crystal	space group	method	predicted band gap [eV]
SrTe₂O₅	#14	ML-DFT-HSE06	4.70
K₃Sc₂Cl₉	#167	ML-DFT-HSE06	5.24